Predictions of a model fitted to DFT for real and hypothetical materials:

| Crystal | Space group | Case | Functional | Median group velocity of heat-carrying phonons [km/s] |
|---|---|---|---|---|
| ZrGeSeS3 | Pmn21 | at 300 K | ML-r2SCAN+rVV10 | 2.3 |
| TmWO₄Br | P-1, no. 2 | temp. 300 K | ML-r2SCAN meta-GGA | 1.9 |
| HgPdZr₂O₇ | C2/c, no. 15 | temp. 300 K | ML-r2SCAN meta-GGA | 2.5 |
| MgSb₂S₄ | C2/m, no. 12 | temp. 300 K | ML-r2SCAN meta-GGA | 2.1 |
| BaCa₂(PO₄)₂ | R-3, no. 148 | temp. 300 K | ML-r2SCAN meta-GGA | 2.8 |
| NaHoSe₂ | R-3m, no. 166 | temp. 300 K | ML-r2SCAN+rVV10 | 1.9 |
| SnOS | Pmmn, no. 59 | temp. 300 K | ML-r2SCAN+rVV10 | 3.2 |
| ordered Al₀.₁₂₅In₀.₈₇₅As₀.₃₇₅P₀.₆₂₅ | Cc, no. 9 | temp. 300 K | ML-r2SCAN meta-GGA | 2.4 |
| SrPt(BO₃)₂ | R-3, no. 148 | temp. 300 K | ML-r2SCAN meta-GGA | 3.0 |
| Li₅Y₃ScP₃O₁₆ | R-3, no. 148 | temp. 300 K | ML-r2SCAN meta-GGA | 3.6 |
| K₂Zn₂HfSeS₄ | C2/c, no. 15 | temp. 300 K | ML-r2SCAN meta-GGA | 2.0 |
| Sr₄Ga₆O₁₂Se | I-43m, no. 217 | temp. 300 K | ML-r2SCAN meta-GGA | 1.9 |
| PSeCl | P3m1, no. 156 | temp. 300 K | ML-r2SCAN+rVV10 | 2.5 |
| SrRhH₅ | Pbcm, no. 57 | temp. 300 K | ML-r2SCAN meta-GGA | 2.3 |
| CaLaGaTiO₆ | Pc, no. 7 | temp. 300 K | ML-r2SCAN+U | 3.6 |
| LiNbO₂F₂ | P2₁/c, no. 14 | temp. 300 K | ML-r2SCAN meta-GGA | 2.8 |
| LiAc(SO4)2 | P-1 | at 300 K | ML-r2SCAN meta-GGA | 2.3 |
| HfOsIrAl | F-43m, no. 216 | temp. 300 K | ML-r2SCAN meta-GGA | 2.4 |
| Na₇Pu₂Np₂P₈WN₃ | P2/m, no. 10 | temp. 300 K | ML-r2SCAN meta-GGA | 2.1 |
| K₂NiRh₂Se₆ | Pmmm, no. 47 | temp. 300 K | ML-r2SCAN meta-GGA | 1.9 |
| Ca4Al6O12S | I-43m | at 300 K | ML-r2SCAN meta-GGA | 3.1 |
| AsOI₃ | C2, no. 5 | temp. 300 K | ML-r2SCAN+rVV10 | 1.3 |
| ordered K₀.₅Na₁.₅AlF₅ | Cm, no. 8 | temp. 300 K | ML-r2SCAN meta-GGA | 2.6 |
| Mg6TiVO8 | P4/mmm | at 300 K | ML-r2SCAN+U | 5.3 |